Estimated by a model fitted to DFT

| formula | symmetry | system | method | result |
|---|---|---|---|---|
| hafnon, HfSiO4 | - | interstitially diffusing B in charge state +1 | surrogate r2SCAN | migration energy 1.18 eV |
| MoS2 | P63/mmc | O migration by the interstitial mechanism, bulk 2H, charge -2 | ML-HSE06 | migration energy 1.65 eV |
| α-quartz SiO2 | - | Se on interstitial sites [-2] | surrogate HSE06 | migration enthalpy 0.55 eV |
| SiC | - | Y_Si bound to a nearest-neighbour Si vacancy, q = +3, 3C | surrogate HSE06 | long-range migration barrier 5.96 eV |